amorphous SiO2/HfO2 with an oxide layer of 50% Ga and 50% Ho
functional: ML-DFT (r2SCAN)
remark: a learned potential made the glass; this method failed a lab check; the HfO2 is largely crystalline
Vt shift: -0.146 V